# ML estimates for known or invented materials (not first-principles results)

melt-quenched amorphous Ti19Zr12Te49Se20 by ML-r2SCAN with HSE06's shift (remark: a learned potential made the glass; this method failed a lab check) -> predicted Tauc band gap 1.2 eV
VAu3 in P6_3/mmc by ML-r2SCAN -> elastic shear modulus 36 GPa
junction between GaSb and In0.6875Ga0.3125As0.125Sb0.875, coherently strained to (001)-oriented InAs by ML-HSE06 with spin–orbit coupling (remark: this method failed a lab check) -> barrier height for electrons going from the first layer to the second layer -0.3 eV
cubic SrTe (100)/cubic Sc2O3 (100) by ML-r2SCAN+rVV10 with HSE06 band edges -> barrier height for holes going from the film to the substrate 2.9 eV
Mg9W12(OH)2S24Br16(001) surface in C2 by ML-r2SCAN -> E_surf 0.0 J/m²
LiInCo4O8 in F-43m by ML-HSE06 -> electronic part of the relative permittivity (εel) 5.1
Na2InTe2 in P2_1/c by ML-r2SCAN+rVV10 -> elastic shear modulus 9 GPa
cubic BaTe (100)/orthorhombic SrHfO3 (010) by ML-r2SCAN+rVV10 with HSE06 band edges -> barrier height for holes going from the film to the substrate 3.0 eV
InGaAs2 (001)/Ta2Si interface by ML-r2SCAN -> interfacial energy γ 1.1 J/m²
Cs16Sb4SeS(011) surface in P2_1, from the bulk band edges by ML-HSE06 -> ionization potential (IP) 2.1 eV
melt-quenched amorphous 67.4SiO2·16.6TiO2·12.4GeO2·3.6B2O3 by ML-r2SCAN+rVV10 (remark: a learned potential made the glass) -> volumetric mass density 2.5 g/cc
Ga (010)/LiGaO2 (010) (β-NaFeO2 structure) by ML-r2SCAN+rVV10 with HSE06 band edges -> n-type Schottky barrier 1.4 eV
GaN (10-10)/Ti3Ga interface by ML-r2SCAN -> interfacial energy γ -0.9 J/m²
Pd2NiInB in P-42m by ML-r2SCAN -> plasma frequency ωp 4.7 eV
amorphous As95Ti5 oxide by ML-HSE06 (remark: a learned potential made the glass) -> predicted band gap including tail states 4.3 eV
TiN (001)/TiO2-ended SrTiO3 (001) (cubic perovskite structure) by ML-r2SCAN+rVV10 with HSE06 band edges -> n-type Schottky barrier 0.0 eV
VCrPt16 in C222 by ML-PBEsol with spin–orbit coupling -> bulk resistivity at room temperature 31 uOhm cm
TiNbAl2Cu2 in C222 by ML-r2SCAN -> mean linear CTE at 300 K 9 ppm/K
cubic BAs (110)/cubic BeS (111)A, coincidence cell 3 by ML-r2SCAN+rVV10 with HSE06 band edges -> barrier height for holes going from the film to the substrate 2.2 eV
melt-quenched amorphous B0.54W0.46O1.566N0.416 by ML-r2SCAN+rVV10 (remark: a learned potential made the glass) -> volumetric mass density 4.9 g/cc
Ni6Si2P in P-62m by ML-PBEsol -> predicted bandgap 0.0 eV
Sc8Si3Ge3(310) surface in I-43d by ML-r2SCAN -> E_surf 1.5 J/m²
1L MoSi2N4/Mo (110) interface by ML-r2SCAN+rVV10 with HSE06 band edges (remark: this method failed a lab check) -> n-type Schottky barrier 0.0 eV
Zn dissolved in Rh at 600 K by ML-r2SCAN -> ΔG_seg (bulk → GB) -0.2 eV